Compound; Functional; Predicted second layer's gap [eV]
In0.125Ga0.875As0.8125P0.1875/GaAs0.8125Sb0.1875 heterostructure on InP(001); ML-HSE06+SOC; 0.601
In0.25Ga0.75As0.75Sb0.25/InAs0.5P0.5 heterostructure on InP(001); ML-HSE06+SOC; 0.83
AlAs0.125P0.875/In0.125Al0.0625Ga0.8125As heterostructure on InP(001); ML-HSE06+SOC; 0.71
GaSb/CdS0.9375Te0.0625 heterostructure on AlAs(001); ML-HSE06+SOC; 1.69
In0.125Ga0.875As/Ge on GaAs0.5625P0.4375(001); ML-HSE06+SOC; 0.73
In0.5Ga0.5P/GaP0.5Sb0.5 on In0.3125Al0.6875P(001); ML-HSE06+SOC; 1.13
InAs0.875P0.125/Al0.1875Ga0.8125Sb on InP(110); ML-HSE06+SOC; 0.69
Zn0.375Cd0.625Se/AlP heterostructure on InP(001); ML-HSE06+SOC; 1.52
In0.3125Ga0.6875As0.3125Sb0.6875/In0.5625Al0.4375As heterostructure on AlAs0.375Sb0.625(001); ML-HSE06+SOC; 1.16
Si0.09375Ge0.90625/Si0.25Ge0.75 heterostructure on Si(110); ML-HSE06+SOC; 0.500
In0.0625Al0.9375P/In0.25Al0.75As heterostructure on GaAs(001); ML-HSE06+SOC; 1.77
In0.3125Ga0.6875As0.75Sb0.25/Zn0.75Cd0.25Se heterostructure on InP(110); ML-HSE06+SOC; 1.79
ZnSe/In0.5625Al0.25Ga0.1875As on InP(001); ML-HSE06+SOC; 1.00
Al0.125Ga0.875P/Al0.5Ga0.5P on GaAs(110); ML-HSE06+SOC; 1.96
MgS0.625Se0.375/InP heterostructure on GaAs0.4375Sb0.5625(001); ML-HSE06+SOC; 1.35
Si/Si0.96875Ge0.03125 on Ge(001); ML-HSE06+SOC; 0.465
Si0.78125Ge0.21875/Ge0.9375Sn0.0625 heterostructure on Si0.625Ge0.375(001); ML-HSE06+SOC; 0.412
Hg0.375Cd0.1875Mg0.4375Se/InAs0.625P0.375 heterostructure on ZnS0.3125Te0.6875(001); ML-HSE06+SOC; 0.70
Ge/MgS0.875Te0.125 heterostructure on Si0.5Ge0.5(001); ML-HSE06+SOC; 3.12
Al0.1875Ga0.8125P0.6875Sb0.3125/Hg0.375Mg0.625S on GaAs(110); ML-HSE06+SOC; 2.41
In0.1875Al0.8125As/AlP0.6875Sb0.3125 heterostructure on GaAs(001); ML-HSE06+SOC; 1.41
Zn0.0625Cd0.9375Te/Zn0.375Cd0.5625Mg0.0625Te on CdTe(001); ML-HSE06+SOC; 1.40
In0.1875Ga0.8125As/GaAs heterostructure on AlP(110); ML-HSE06+SOC; 1.24
InP/AlAs0.3125P0.6875 heterostructure on Al0.5625Ga0.4375As(110); ML-HSE06+SOC; 2.00
Ge/In0.3125Al0.3125Ga0.375P heterostructure on GaAs(001); ML-HSE06+SOC; 2.02
In0.6875Ga0.3125As/In0.9375Ga0.0625As on GaAs(001); ML-HSE06+SOC; 0.364
In0.5625Al0.0625Ga0.375As/In0.0625Al0.9375As0.5P0.5 heterostructure on AlAs0.625P0.375(001); ML-HSE06+SOC; 2.03
In0.375Al0.625P/Zn0.6875Mg0.3125Se on GaAs(001); ML-HSE06+SOC; 2.55
In0.0625Al0.75Ga0.1875As0.5625P0.4375/Hg0.375Zn0.125Cd0.5S0.5Se0.5 on Zn0.375Cd0.625Se(001); ML-HSE06+SOC; 1.05
GaSb/Ge on GaAs(110); ML-HSE06+SOC; 0.67
ZnO/Mg0.0625Cd0.0625Zn0.875O heterostructure on AlN(0001); ML-HSE06+SOC; 2.27
In0.3125Ga0.6875As0.8125Sb0.1875/In0.625Al0.375As heterostructure on In0.81Al0.19As(001); ML-HSE06+SOC; 1.00